Estimates for ideal, clean interfaces

estimated r2SCAN+rVV10 gives cubic LaRh₂ (110) on top of hexagonal Ti₂AlN (0001) a work of separation of 4.5 J/m².
estimated r2SCAN+rVV10 gives P6/mmm SrPd5(10-10) on Im-3m W(100) a work of separation of 5 J/m².
estimated r2SCAN+rVV10 gives P4/mmm TiAl(110) on Pm-3m ZrRh3(110) a work of separation of 4.8 J/m².
estimated r2SCAN+rVV10 predicts that tetragonal V₃S (110) on top of orthorhombic BaPd (010) has a work of separation of 1.1 J/m².
estimated r2SCAN+rVV10 predicts that tetragonal Cr₅B₃ (001) on top of orthorhombic NaMgF₃ (101) (remark: this method failed a lab check: work of separation) has a work of separation of 1.7 J/m².
estimated r2SCAN+rVV10 predicts that cubic TiN (100) on top of orthorhombic V₃B₄ (110) has a work of separation of 3.8 J/m².
estimated r2SCAN+rVV10 gives R-3m PtCoO2(01-12) on Cmcm Pd3S(111) a work of separation of 2 J/m².
estimated r2SCAN+rVV10 gives tetragonal FeF₂ (110) on top of SiC (110) [F4̄3m] a work of separation of 2.9 J/m².